Ca2ZrTiN4 in P2/m / ML-r2SCAN / bulk elastic modulus 181 GPa
CuIrO4(112) surface in Pnc2 / ML-r2SCAN / surface energy σ 1.23 J m⁻²
Si0.3125Ge0.6875/Si0.34375Ge0.5625Sn0.09375 on Ge(001) / ML-HSE06 + spin-orbit coupling (remark: this method failed a lab check) / band offset VBM(Si0.3125Ge0.6875) − VBM(Si0.34375Ge0.5625Sn0.09375) -0.05 eV
MgAlCu5Ni in R3m / ML-r2SCAN / G-modulus 49 GPa
AgInTe2 in I-42d, (111) surface / an ML model of the study of adsorption in HSE06 (starting from r²SCAN's structures) / HSE06 ΔE_ads(H) 0.73 eV
WGe2/AlN (10-10) Schottky contact / ML-r2SCAN / specific interfacial energy 2.42 J m⁻²
Pd (001) deposited on TaC (110) / ML-r²SCAN+rVV10 (remark: this method failed a lab check) / work of separation 4.53 J m⁻²
trigonal MgCl2 (0001) grown on rhombohedral CuInO2 (01-12) / ML-r²SCAN+rVV10 with HSE06 band edges / band offset VBM(MgCl2) − VBM(CuInO2) -3.61 eV